## CdZnSiTe2Se2 [C2], H interstitial (H_i)
an ML model of the study of a defect (r2SCAN, against HSE06's band edges) results
remark: further charges may be stable
defect formation energy E_f (EF at midgap, most favorable chemical potentials): 1.69 eV

## CdSe [P63mc], Br substituting for Se (Br_Se), in the growth that favours it most
ML-r2SCAN+rVV10 with HSE06 band edges results
remark: further charges may be stable
ΔHf (EF = E_VBM + Eg/2): -0.25 eV

## MgAl2Se4 [R-3m], Co on Mg's site, in the growth that favours it most
ML-r2SCAN+rVV10 with HSE06 band edges results
remark: further charges may be stable
ΔHf (EF = E_VBM + Eg/2): 0.26 eV

## Bi7Ta3O18 [P1], Ag interstitial (Ag_i)
an ML model of the study of a defect (r2SCAN, against HSE06's band edges) results
remark: further charges may be stable
defect formation energy E_f (EF at midgap, most favorable chemical potentials): 1.85 eV

## InPS4 [P-42c], S interstitial (S_i), in the growth that favours it most
ML-r2SCAN+rVV10 with HSE06 band edges results
remark: further charges may be stable
ΔHf (EF = E_VBM + Eg/2): 0.77 eV

## Ag2HgSiS4 [I-42m], N substituting for S (N_S), in the growth that favours it most
ML-r2SCAN with HSE06 band edges results
remark: further charges may be stable
ΔHf (EF = E_VBM + Eg/2): 2.89 eV

## Sn2S3 [Pnma], F substituting for S (F_S), in the growth that favours it most
ML-r2SCAN+rVV10 with HSE06 band edges results
remark: further charges may be stable
ΔHf (EF = E_VBM + Eg/2): 0.64 eV

## RbKGa3 [I4/mmm], missing Rb atom (v_Rb), in the growth that favours it most
ML-r2SCAN with HSE06 band edges results
remark: further charges may be stable
ΔHf (EF = E_VBM + Eg/2): 0.41 eV

## Co2O3 [Pbcn], S substituting for O (S_O), in the growth that favours it most
ML-r2SCAN with HSE06 band edges results
remark: further charges may be stable
ΔHf (EF = E_VBM + Eg/2): 3.47 eV

## RbHoO2 [I-42d], interstitial O, in the growth that favours it most
ML-r2SCAN with HSE06 band edges results
remark: further charges may be stable
ΔHf (EF = E_VBM + Eg/2): 1.24 eV

## CsAgO [I4/mmm], Sr substituting for Ag (Sr_Ag), in the growth that favours it most
ML-r2SCAN+rVV10 with HSE06 band edges results
remark: further charges may be stable
ΔHf (EF = E_VBM + Eg/2): 2.54 eV

## Ca4Bi2O [I4/mmm], Sc substituting for Bi (Sc_Bi), in the growth that favours it most
ML-r2SCAN+rVV10 with HSE06 band edges results
remark: further charges may be stable
ΔHf (EF = E_VBM + Eg/2): 2.45 eV

## Ba2Mg2CuP3 [P-1], missing Cu atom (v_Cu), in the growth that favours it most
ML-r2SCAN with HSE06 band edges results
remark: further charges may be stable
ΔHf (EF = E_VBM + Eg/2): 0.36 eV

## Hg2BeTe3 [Cmc21], Sb on Te's site, in the growth that favours it most
ML-r2SCAN+rVV10 with HSE06 band edges results
remark: further charges may be stable
ΔHf (EF = E_VBM + Eg/2): 0.47 eV

## Pa3Mn2Tl9Sn6S20 [C2/m], S interstitial (S_i), in the growth that favours it most
ML-r2SCAN with HSE06 band edges results
remark: further charges may be stable
ΔHf (EF = E_VBM + Eg/2): 0.85 eV

## Ta2RuPtSn2 [I-42d], Cr substituting for Sn (Cr_Sn), in the growth that favours it most
ML-r2SCAN with HSE06 band edges results
remark: further charges may be stable
ΔHf (EF = E_VBM + Eg/2): 2.31 eV

## Mg3CdSe4 [P-43m], Te on Se's site
an ML model of the study of a defect (r2SCAN+rVV10, against HSE06's band edges) results
remark: further charges may be stable
defect formation energy E_f (EF at midgap, most favorable chemical potentials): 0.35 eV

## Al2Si4O11 [P-1], I substituting for O (I_O), in the growth that favours it most
ML-r2SCAN+rVV10 with HSE06 band edges results
remark: further charges may be stable
ΔHf (EF = E_VBM + Eg/2): 2.23 eV

## BaBe(SiO3)2 [R-3c], missing O atom (v_O), in the growth that favours it most
ML-r2SCAN with HSE06 band edges results
remark: further charges may be stable
ΔHf (EF = E_VBM + Eg/2): 1.25 eV

## CdZn4Te4Se [Imm2], Bi on Cd's site, in the growth that favours it most
ML-r2SCAN+rVV10 with HSE06 band edges results
remark: further charges may be stable
ΔHf (EF = E_VBM + Eg/2): 1.15 eV

## Nd2MgAg2Sb2Se8 [Pnma], As substituting for Se (As_Se)
an ML model of the study of a defect (r2SCAN+rVV10, against HSE06's band edges, with one trapped carrier's self-interaction removed) results
remark: further charges may be stable
defect formation energy E_f (EF at midgap, most favorable chemical potentials): 0.81 eV

## La10Se19 [P42/n], F substituting for Se (F_Se), in the growth that favours it most
ML-r2SCAN+rVV10 with HSE06 band edges results
remark: further charges may be stable
ΔHf (EF = E_VBM + Eg/2): 1.13 eV

## Al3Fe3As2P4 [P-1], missing Al atom (v_Al), in the growth that favours it most
ML-r2SCAN+rVV10 with HSE06 band edges results
remark: further charges may be stable
ΔHf (EF = E_VBM + Eg/2): 2.49 eV

## Pb2RhF7 [P21/c], F interstitial (F_i), in the growth that favours it most
ML-r2SCAN with HSE06 band edges results
remark: further charges may be stable
ΔHf (EF = E_VBM + Eg/2): 0.31 eV